ML-DFT (r2SCAN) gives CaRhPtAl5 (#44) an interband part of Im ε(ω) at a photon energy of 2 eV of 14.0.
ML-DFT (r2SCAN) gives Sc6CN2S3 (#12) an interband part of Im ε(ω) at a photon energy of 2 eV of 2.38.
ML-DFT (r2SCAN) gives Gd2CoGe6Si4 (#166) an interband part of Im ε(ω) at a photon energy of 2 eV of 22.0.
ML-DFT (r2SCAN) predicts that PdPtAu2 (#194) has an interband part of Im ε(ω) at a photon energy of 2 eV of 16.8.
ML-r2SCAN+rVV10 predicts that LaSbGeO (P4/nmm) has an interband part of Im ε(ω) at a photon energy of 2 eV of 14.3.
ML-DFT (r2SCAN) predicts that Nb3Sn3GeC2 (Pm-3m) has an interband part of Im ε(ω) at a photon energy of 2 eV of 23.1.
ML-DFT (r2SCAN) gives AsNi3Se4 (#215) an interband part of Im ε(ω) at a photon energy of 2 eV of 13.8.
ML-DFT (r2SCAN) predicts that Ba2Pt4PdSn3 (P-4m2) has an interband part of Im ε(ω) at a photon energy of 2 eV of 13.7.